Estimates for ideal, clean interfaces

Zr₅Te₄(110) (I4/m)/Mg(101̄1) (P6₃/mmc) interface
functional: surrogate r2SCAN+rVV10
work of separation: 1 J/m²

P21/c As2Se3(010) on F-43m InP(110)
functional: surrogate r2SCAN+rVV10
work of separation: 0.4 J/m²